Estimates, from a fitted model

# ML-estimated heat conductivity [W/(m K)]; ML-estimated mean atomic volume [Å³ per atom]; ML-estimated Debye temperature θ_D [kelvin]; ML-estimated shear modulus [GPa]; ML-estimated bulk modulus [gigapascals]
Eu5Sn1.96Ge0.04As6 is 1.2, 28, 214, 28.0, 46.5
Zr0.448Ta0.672Ir0.98Sb0.9 is 4.6, 19.6, 255, 70, 173
Ga3AlSb4 is 14, 29, 277, 32.9, 56
MnSnS2 is 1.2, 22, 255, 24.8, 42.4
CsYTe2 is 1.4, 39, 174, 17.3, 28.9
Ca1.8Ce2.2Bi3 is 1.2, 33, 175, 25.1, 47.7
VSb0.05As0.95 is 6.5, 15.5, 438, 84, 129
Nd3CuS18Mo12 is 1.8, 18.5, 319, 44.7, 95
NaAlS2 is 3.2, 22, 315, 15.2, 34.1
PClO is 3.2, 23, 197, 7.0, 9.6
RbNdHgSe3 is 0.66, 30, 161, 16.0, 29.7
BaZnS2 is 1.4, 24, 280, 28.5, 52
Cr3Sn3Te9Mo3S4 is 1.1, 24, 196, 23.7, 44.4
K2BeSnS4 is 1.4, 24, 242, 13.5, 24.9
YPd0.99In0.01Sb is 2.2, 23, 280, 44.1, 94
CaMg2P2 is 6.7, 22, 470, 43.1, 58